README: all listed values are machine-learned estimates of what the stated method would give and should not be cited as calculations or measurements. Some random noise has been added.

For the pair binding energy (neutral charge states, negative if unbound) for a single vanadium interstitial next to interstitial Pd in GaP (F-43m), the ML-estimated HSE06 value is 1.4 eV.
The entry for monolayer MoS2 containing an adsorbed N atom and Li on the Mo sublattice as nearest neighbours records the ML-estimated HSE06 binding energy (energy released when two neutral defects form a neutral pair) as 1.5 eV.
The value we adopt for the ML-estimated HSE06 association energy (energy released on pairing, with all species neutral) of one Au atom in an interstitial position and interstitial Ta side by side in wurtzite GaN is about 1.8 eV.
Question: For a defect pair in monolayer WSe2 with the Mn_W substitutional defect next to an extra S atom on the monolayer, what is the association energy (energy released on pairing, with all species neutral) in ML-estimated HSE06? Answer: about 0.6 eV.
